# Predictions of a model fitted to DFT for possibly hypothetical materials (not first-principles results)

At the ML-r2SCAN level, Hf3TaN (P3m1) shows a shear modulus G of 83 GPa.

At the ML-r2SCAN level, the a-HfO₂/NbTl interface (remark: a learned potential made the glass; this method failed a lab check) shows an EWF of 3.97 eV.

At the ML-r²SCAN+rVV10 level, non-crystalline Sb₂₁Se₇₉ (at.%) (remark: a learned potential made the glass) shows a volumetric mass density of 4.80 g/cm3.

According to ML-r2SCAN, the neutral point defect V_{P} in trigonal PdP₄ (P3₁21, trigonal) (P-rich) has an energy of formation of 1.32 eV.

According to ML-r2SCAN, a dilute Y dopant in cubic Fe (Im-3m, cubic) has a solution enthalpy referenced to the pure solute element of 2.41 eV.

According to ML-r²SCAN+rVV10, non-crystalline (Al₂O₃)₀.₄(WO₃)₀.₅₁₉(Nb₂O₅)₀.₀₈₁ (remark: a learned potential made the glass) has an E of 70 GPa.

At the ML-HSE06 level, DyTm3GaP3 (Fm-3m) (remark: 4f levels left out) shows an estimated bandgap energy of 0.00 eV.

At the ML-r2SCAN level, triclinic La₂TiNb₂Ge₇S₂O₂₈ (P-1, triclinic) shows a total (electronic + ionic) dielectric constant of 14.4.

According to an ML model of a learned potential, non-crystalline Ga₁₄Se₉S₇₇ (at.%) has a volumetric mass density of 2.54 g/cm3.

At the ML-r²SCAN+rVV10 level, non-crystalline Si₀.₈₁Mg₀.₁₉O₀.₄₁₇N₀.₉₂₉ (remark: a learned potential made the glass) shows an E of 189 GPa.

According to ML-r²SCAN+rVV10, monoclinic Sr₂CdSe₃ (Cc, monoclinic) has a directionally averaged lattice thermal conductivity κl at 300 K for a monoisotopic composition (Peierls–Boltzmann equation, r2SCAN) of 0.92 W m-1 K-1.

At the ML-r²SCAN+rVV10 level, P4/mmm MnPt(110) on Pm-3n V3Si(100) (remark: this method failed a lab check) shows a work of interfacial separation of 4.15 J m-2.

According to ML-r2SCAN, the (100) surface of CaLaAlTiO6 (F-43m) has a surface energy σ of 1.46 J m-2.

At the ML-r²SCAN with hybrid band edges level, the interface between a-Ge₀.₆Ba₀.₄O₁.₆ and GaN (remark: a learned potential made the glass; this method failed a lab check) shows an electron barrier height of 1.29 eV.

At the ML-r2SCAN level, the (102) surface of ZrZnIn2 (P4/mmm) shows a vacuum work function of 4.18 eV.

According to ML-r²SCAN+rVV10, TiGe₂(111) (Fddd) deposited on Ag₃PS₄(010) (Pmn2₁) (remark: this method failed a lab check) has a work of interfacial separation of 0.72 J m-2.

According to ML-r²SCAN+rVV10, non-crystalline Si₀.₆₅B₀.₃₅O₀.₉₃₂N₀.₅₉₆ (remark: a learned potential made the glass) has a volumetric mass density of 2.34 g/cm3.

According to ML-HSE06, monoclinic KCoSn₂IrSe₆ (P2₁/m, monoclinic) has an estimated bandgap energy of 0.72 eV.

According to ML-r2SCAN, cubic Ca₆La₆Ir₂Pt₂Rh (F-43m, cubic) has a r2SCAN plasma frequency of 2.01 eV.

According to ML-r2SCAN, the Sb–O-terminated diamond(110) interface has an interface energy per unit area of 1.03 J m-2.

According to ML-r2SCAN, tetragonal NaPd₂Zn₄ (P4₂/mnm, tetragonal) has an estimated bandgap energy of 0.00 eV.

At the ML-GW (G0W0@r²SCAN) level, triclinic Bi₇Nb₃O₁₈ (P1, triclinic) shows an estimated bandgap energy of 3.59 eV.

At the ML-r²SCAN+rVV10 level, the (10-1) surface of SiPd2Se3 (P21/m) shows a vacuum work function of 5.38 eV.

At the ML-r2SCAN level, Cs3NdSe3O12 (Pnma) shows a CBM effective mass of 0.65 m_0.

At the ML-r2SCAN level, cubic PrFe₄Au₁₂ (Im-3, cubic) shows a formation enthalpy of -0.08 eV atom⁻¹.

At the ML-r²SCAN+rVV10 level, non-crystalline (K₂O)₀.₃₉₁(La₂O₃)₀.₃₄₈(WO₃)₀.₂₆₁ (remark: a learned potential made the glass) shows an E_form of -2.87 eV atom⁻¹.

According to ML-r2SCAN, the (1 1 2) surface plane of tetragonal Ni₃GeSi₅ (P4/nmm, tetragonal) has a surface energy σ of 1.27 J m-2.

According to ML-HSE06, tetragonal Au₂S (P4/nmm, tetragonal) has an estimated bandgap energy of 0.53 eV.

According to ML-r²SCAN+rVV10, the (101) surface of La2Ni (Pnma) has a vacuum work function of 2.76 eV.

At the ML-HSE06 level, K3LiGe2Si2 (Pnma) shows an estimated bandgap energy of 1.90 eV.

At the ML-r2SCAN level, the (1 0 1) surface plane of tetragonal Ac₂MgAl₂O₇ (P-42₁m, tetragonal) shows an IP of 5.29 eV.

According to ML-r²SCAN+rVV10, RuO₂(100) (P4₂/mnm) deposited on TmN(100) (Fm-3m) (remark: this method failed a lab check) has a work of interfacial separation of 1.26 J m-2.